# Output of a DFT surrogate for materials that may not exist

amorphous Ba77Mg23 oxide
functional: ML-r2SCAN+rVV10
remark: a learned potential made the glass
density: 5.20 g/cm³

amorphous Al17.6In12.3Sn8.4O61.7
functional: ML-r2SCAN+rVV10
remark: a learned potential made the glass
density: 5.34 g/cm³

amorphous Zn20.4Ga14.5Ge7.7O57.4
functional: ML-r2SCAN+rVV10
remark: a learned potential made the glass
density: 5.15 g/cm³

amorphous WNaN (atomic ratio W:Na:N = 52:26:22)
functional: ML-r²SCAN
remark: a learned potential made the glass
density: 10.49 g/cm³